| crystal | symmetry | functional | resistivity times mean free path along best axis [×10⁻¹⁶ Ω m²] |
|---|---|---|---|
| Rh2ZnAl | Pmma, No. 51 | ML-r2SCAN meta-GGA | 10.9 |